| crystal | method | remark | result |
|---|---|---|---|
| a-Hf₂₂Ta₆.₉B₃.₉O₆₇.₂ | ML-r2SCAN | a learned potential made the glass | ε(0) 17 |
| Ag(111) on a Si-terminated Mo₅Si₃(110) substrate | ML-r²SCAN+rVV10 | this method failed a lab check | work of separation 2.1 J/m² |